| Compound | Space group | Functional | Remark | Result |
|---|---|---|---|---|
| C<sub>10</sub>H<sub>10</sub>Cl<sub>4</sub>N<sub>4</sub>Zn | C2/c, monoclinic | ML-r²SCAN+rVV10 | - | formation energy from the elements -0.31 eV atom⁻¹ |
| BAs(110)/AlGaAs<sub>2</sub>(100) [zincblende (110)] stack | - | ML-r²SCAN+rVV10 with HSE06 band edges | - | barrier height for holes going from BAs to AlGaAs<sub>2</sub> 0.54 eV |
| melt-quenched amorphous Zn–Al–In–O (24.2 at.% Zn, 14.8 at.% Al, 5.8 at.% In and 55.2 at.% O) | - | ML-r2SCAN meta-GGA | a learned potential made the glass | dielectric constant κ (static) 11.4 |
| Fm-3m NaI(100) on Ia-3 La2O3(110) | - | ML-r²SCAN+rVV10 | this method failed a lab check | work of separation W<sub>sep</sub> 0.49 J/m² |
| Ba<sub>3</sub>Gd<sub>4</sub>SiTeSe<sub>4</sub>S<sub>6</sub> | I4/mcm, tetragonal | ML-r²SCAN+rVV10 | without LO-TO splitting | ω<sub>max</sub>(Γ) 503 cm-1 |
| V<sub>3</sub>Co<sub>3</sub>As<sub>3</sub>P<sub>2</sub> | P2, monoclinic | ML-r2SCAN meta-GGA | - | plasma energy ħω_p 1.26 eV |
| interface between crystalline IrMo and a-Al<sub>2</sub>O<sub>3</sub> | - | ML-r2SCAN meta-GGA | a learned potential made the glass | work per unit area to separate the interface without relaxation 2.37 J/m² |
| Co<sub>2</sub>GaPO<sub>4</sub> | P-3m1, trigonal | ML-r²SCAN+U | - | hole effective mass 3.09 mₑ |
| melt-quenched amorphous Zn–In–O (40.4 at.% Zn, 7.7 at.% In and 51.9 at.% O) | - | ML-r²SCAN+rVV10 | a learned potential made the glass | Young's modulus (Y) 93 GPa |
| single-layer SnS supported on AuIn<sub>2</sub>(111) | - | ML-r²SCAN+rVV10 with HSE06 band edges | this method failed a lab check | n-type Schottky barrier height 0.83 eV |
| melt-quenched amorphous Y–Sr–Si–Ti–O (14.3 at.% Y, 11.9 at.% Sr, 10.7 at.% Si, 2.8 at.% Ti and 60.3 at.% O) | - | ML-r2SCAN meta-GGA | a learned potential made the glass | predicted electronic band gap taking tail states into account 3.73 eV |
| Y2Sn3In3 | P-6m2 | ML-r2SCAN meta-GGA | - | bulk modulus K 59 GPa |